Rough figures, taken from calculations and perturbed at random

| compound | space group | case | functional | remark | result |
|---|---|---|---|---|---|
| 4H-SiC | P6<sub>3</sub>mc, No. 186 | complex formed by Mg on the Si site and B on the C site (Mg<sub>Si</sub>–B<sub>C</sub>) | approximate HSE06 | B_C–Mg_Si(+3) can rearrange into a lower defect; B_C–Mg_Si can rearrange into a lower defect | transition level below conduction band (+3/-1) 2.99 eV |
| monoclinic HfO<sub>2</sub> | - | complex formed by N on the O site and N on the O site (N<sub>O</sub>–N<sub>O</sub>) | approximate HSE06 | - | binding energy (positive if they attract) (Fermi level at mid-gap) -0.45 eV |